{"formula": "hexagonal La6GeSn2", "sg": "P-62m", "xc": "ML-r2SCAN", "estimated band gap [eV]": 0.00}
{"formula": "triclinic Cu2CaMo6Se8", "sg": "P1", "xc": "ML-r2SCAN", "estimated band gap [eV]": 0.64}
{"formula": "rhombohedral calcium nitride chloride (Ca2NCl)", "sg": "R-3m", "xc": "ML-r2SCAN+rVV10", "estimated band gap [eV]": 2.72}
{"formula": "orthorhombic Be6Ru16Al7As", "sg": "Pmm2", "xc": "ML-r2SCAN", "estimated band gap [eV]": 0.00}
{"formula": "orthorhombic Ca4V3Se7", "sg": "Immm", "xc": "ML-r2SCAN+U", "estimated band gap [eV]": 1.75}
{"formula": "hexagonal Sr2Fe", "sg": "P6/mmm", "xc": "ML-r2SCAN+rVV10", "estimated band gap [eV]": 0.00}
{"formula": "trigonal Mg2Ti4O9", "sg": "P-3c1", "xc": "ML-r2SCAN", "estimated band gap [eV]": 0.00}
{"formula": "monoclinic Zr2Ti2SnCo", "sg": "C2/m", "xc": "ML-r2SCAN", "estimated band gap [eV]": 0.00}